Estimates for ideal, clean interfaces

compound & theory & remark & work of separation W$_{sep}$ [J m-2] \\
\hline
ZrSi$_2$(010) [Cmcm]/Cu$_6$Sn$_5$(001) [C2/c] & ML-predicted r2SCAN+rVV10 & - & 2.56 \\
RbCl(100) [Fm$\bar{3}$m]/MgO(100) [Fm$\bar{3}$m] & ML-predicted r2SCAN+rVV10 & - & 0.3 \\
Sb(0001)/LaScO$_3$(100) (orthorhombic perovskite structure) stack & ML-predicted r2SCAN+rVV10 & this method failed a lab check: a work of adhesion's change between two substrates & 0.44 \\
PbF$_2$(111) [Fm$\bar{3}$m]/Tm$_2$O$_2$S(0001) [P$\bar{3}$m1] & ML-predicted r2SCAN+rVV10 & - & 0.97 \\
In(101) on BaF2(110) (fluorite structure) & ML-predicted r2SCAN+rVV10 & this method failed a lab check: a work of adhesion's change between two substrates & 0.35 \\
MnGa(001) [P4/mmm]/ScGe(001) [Cmcm] & ML-predicted r2SCAN+rVV10 & - & 2.68 \\
YPd$_3$(110) [Pm$\bar{3}$m]/MgAg(111) [Pm$\bar{3}$m] & ML-predicted r2SCAN+rVV10 & - & 3.29 \\
CuI(110) [F$\bar{4}$3m]/GeO$_2$(110) [P4$_2$/mnm] & ML-predicted r2SCAN+rVV10 & - & 0.57 \\
TaB$_2$(10$\bar{1}$2) [P6/mmm]/PrMg$_2$(111) [Fd$\bar{3}$m] & ML-predicted r2SCAN+rVV10 & - & 3.2 \\
ZrW$_2$(110) [Fd$\bar{3}$m]/Nb$_2$AlC(0001) [P6$_3$/mmc] & ML-predicted r2SCAN+rVV10 & - & 4.83 \\
AlGaN$_2$(100) [Pmc2$_1$] [wurtzite (11-20)]/Nb$_2$O$_5$(100) [C2/c] & ML-predicted r2SCAN+rVV10 & - & 2.6 \\
CdSe(100) [F$\bar{4}$3m]/NaBr(100) [Fm$\bar{3}$m] & ML-predicted r2SCAN+rVV10 & - & 0.44 \\
Pd$_5$B$_2$(201) [C2/c]/NbC(100) [Fm$\bar{3}$m] & ML-predicted r2SCAN+rVV10 & - & 2.23 \\
Ag(111)/SnO$_2$(101) (rutile structure) stack & ML-predicted r2SCAN+rVV10 & this method failed a lab check: a work of adhesion's change between two substrates & 1.29 \\
Ag$_3$Sn(100) [Pmmn]/V$_2$AlC(0001) [P6$_3$/mmc] & ML-predicted r2SCAN+rVV10 & - & 3.51 \\
YSe(100) [Fm$\bar{3}$m]/Ru$_4$Si$_3$(001) [Pnma] & ML-predicted r2SCAN+rVV10 & - & 2.44 \\
NdS$_2$(100) [P2$_1$/c]/ZrSe$_3$(001) [P2$_1$/m] & ML-predicted r2SCAN+rVV10 & - & 0.45 \\
Cmcm TaB(010) on P2/c ScNbO4(010) & ML-predicted r2SCAN+rVV10 & this method failed a lab check: work of separation & 2.6 \\
C(0001) [P6$_3$/mmc]/PrMg$_2$(111) [Fd$\bar{3}$m] & ML-predicted r2SCAN+rVV10 & - & 0.83 \\
ScAl$_3$(110) [Pm$\bar{3}$m]/Ta$_2$C(0001) [P$\bar{3}$m1] & ML-predicted r2SCAN+rVV10 & - & 3.65 \\
YPd$_3$(100) [Pm$\bar{3}$m]/CoCr$_2$O$_4$(100) [Fd$\bar{3}$m] & ML-predicted r2SCAN+rVV10 & this method failed a lab check: work of separation & 2.99 \\
CoPt(100) [P4/mmm]/ScSe(100) [Fm$\bar{3}$m] & ML-predicted r2SCAN+rVV10 & - & 2.56 \\
Sr$_2$Nb$_5$O$_9$(001) [P4/mmm]/As$_2$Te$_3$(100) [C2/m] & ML-predicted r2SCAN+rVV10 & this method failed a lab check: work of separation & 0.81 \\
Ce(111) on Ta2O5(111) (B-type pentoxide structure) & ML-predicted r2SCAN+rVV10 & this method failed a lab check: a work of adhesion's change between two substrates & 2.14 \\